Estimates for ideal, clean interfaces

Within surrogate r2SCAN+rVV10, La(001) on CoSi2(111) (fluorite structure) (remark: this method has passed no lab check, and failed one on pairs that react) is found to have a reversible work per unit area to separate the interface into two free surfaces of 3.34 J m-2.
ruthenium aluminide (110) grown on TmIn3(110) was studied in surrogate r2SCAN+rVV10, where its work per unit area to separate the interface into two free surfaces equals 2.76 J m-2.
Within surrogate r2SCAN+rVV10, SmRh(111) grown on osmium diphosphide (010) (remark: this method failed a lab check: work of separation) is found to have a work per unit area to separate the interface into two free surfaces of 3.18 J m-2.
tantalum hemicarbide (01-11) grown on Ba3SnO(100) was studied in surrogate r2SCAN+rVV10, where its work per unit area to separate the interface into two free surfaces equals 2 J m-2.
Within surrogate r2SCAN+rVV10, ZrW2(100) grown on ruthenium diboride (110) is found to have a work per unit area to separate the interface into two free surfaces of 4.82 J m-2.
Within surrogate r2SCAN+rVV10, nickel germanide (101) grown on TbZn(110) is found to have a work per unit area to separate the interface into two free surfaces of 2.83 J m-2.
Within surrogate r2SCAN+rVV10, thorium(IV) nitride (0001) grown on molybdenum diselenide (0001) is found to have a work per unit area to separate the interface into two free surfaces of 0.44 J m-2.
Within surrogate r2SCAN+rVV10, the aluminum phosphate (10−12)/cobalt aluminide (110) interface (remark: this method failed a lab check: a work of adhesion's change between two substrates) is found to have a reversible work per unit area to separate the interface into two free surfaces of 0.78 J m-2.
TiRu(110) grown on LaPb3(110) was studied in surrogate r2SCAN+rVV10, where its work per unit area to separate the interface into two free surfaces equals 2.35 J m-2.
Within surrogate r2SCAN+rVV10, iron platinum (101) grown on titanium hydride (112) is found to have a work per unit area to separate the interface into two free surfaces of 2.82 J m-2.
Within surrogate r2SCAN+rVV10, P4/mmm FePt(100) on I-42d CuInS2(110) (remark: this method failed a lab check: work of separation) is found to have a work per unit area to separate the interface into two free surfaces of 2.23 J m-2.
Within surrogate r2SCAN+rVV10, potassium hexachloropalladate(IV) (110) grown on boron arsenide (110) is found to have a work per unit area to separate the interface into two free surfaces of 0.92 J m-2.
Within surrogate r2SCAN+rVV10, copper(II) sulfide (0001) grown on CaMg2As2(0001) (remark: this method failed a lab check: work of separation) is found to have a work per unit area to separate the interface into two free surfaces of 1.01 J m-2.
Pm-3m PrCd(111) on P4/mmm NbRu(101) was studied in surrogate r2SCAN+rVV10, where its work per unit area to separate the interface into two free surfaces equals 2.79 J m-2.
hafnium nitride (100) grown on pentatungsten trisilicide (110) was studied in surrogate r2SCAN+rVV10, where its work per unit area to separate the interface into two free surfaces equals 2.9 J m-2.
thorium dioxide (110) grown on CsS(011) was studied in surrogate r2SCAN+rVV10, where its work per unit area to separate the interface into two free surfaces equals 0.6 J m-2.